Machine-learning estimates (not calculations):

[ML-r²SCAN+rVV10 with HSE06 band edges] tetragonal Cu₂HgGeS₄ (001)/cubic barium sulfide (100): valence offset (film less substrate) = 0.64 eV
[ML-r²SCAN+rVV10 with HSE06 band edges] F-43m BeTe(110) on P-4m2 HgCdTe2(100) [zincblende (110)]: valence offset (film less substrate) = -0.12 eV
[ML-r²SCAN+rVV10 with HSE06 band edges] cubic indium antimonide (110)/monoclinic lanthanum oxyorthosilicate (010): valence offset (film less substrate) = 3.29 eV
[ML-r²SCAN+rVV10 with HSE06 band edges] titanium dioxide (112) [I4₁/amd]/trigonal SrMg₂Sb₂ (101̄1), coincidence cell 2: valence offset (film less substrate) = -3.68 eV
[ML-r²SCAN+rVV10 with HSE06 band edges] silica (110) [I4̄2d]/cubic praseodymium nitride (100), coincidence cell 2 (remark: 4f levels left out): valence offset (film less substrate) = -4.07 eV
[ML-r²SCAN+rVV10 with HSE06 band edges] hexagonal gallium nitride (112̄0)/rhombohedral KHoS₂ (0001) (remark: 4f levels left out): valence offset (film less substrate) = -2.67 eV
[ML-r²SCAN+rVV10 with HSE06 band edges] rhombohedral RbHoSe₂ (101̄4)/tetragonal SrTiN₂ (001) (remark: 4f levels left out): valence offset (film less substrate) = -0.32 eV
[ML-r²SCAN+rVV10 with HSE06 band edges] Pnma LaFeO3(100) on F-43m HoAuSn(110) (remark: 4f levels left out): valence offset (film less substrate) = -2.85 eV
[ML-r²SCAN+rVV10 with HSE06 band edges] orthorhombic platinum tetrafluoride (100)/tetragonal Ba₂ZrS₄ (110): valence offset (film less substrate) = -1.41 eV
[ML-r²SCAN+rVV10 with HSE06 band edges] orthorhombic RbO (011)/cubic silicon (110), coincidence cell 4: valence offset (film less substrate) = -0.38 eV
[ML-r²SCAN+rVV10 with HSE06 band edges] P3121 GaPO4(0001) on P41212 SiO2(101), fit 2: valence offset (film less substrate) = -0.12 eV
[ML-r²SCAN+rVV10 with HSE06 band edges] cubic cesium hydride (100)/potassium peroxide (001) [Immm], coincidence cell 2: valence offset (film less substrate) = -1.07 eV